Estimated by a model fitted to DFT

Calculations on interstitial N next to an interstitial F atom in wurtzite GaN with ML-estimated HSE06 yield a binding energy for F_i(0) + N_i(+1) → F_i–N_i(+1) of 1.53 eV.
Calculations on the B_Si-Be_i complex in α-quartz SiO2 with ML-estimated HSE06 yield a reaction energy gain for B_Si(-1) + Be_i(0) → B_Si–Be_i(-1) of 0.41 eV.